Surrogate-model predictions

tetragonal CdAs2(110)/orthorhombic BeSiN2(100) interface; ML-estimated r²SCAN+rVV10; work of separation 0.96 J/m²
orthorhombic YSi(010)/rock-salt NbN(100) interface; ML-estimated r²SCAN+rVV10; work of separation 1.71 J/m²
Co(0001) on V-ended V3Si(001) (A15 structure); ML-estimated r²SCAN+rVV10 (remark: this method has passed no lab check, and failed one on pairs that react); work of separation 4.14 J/m²
hexagonal WN(10-10)/tetragonal Cu2S(101) interface; ML-estimated r²SCAN+rVV10 (remark: this method failed a lab check: work of separation); work of separation 0.69 J/m²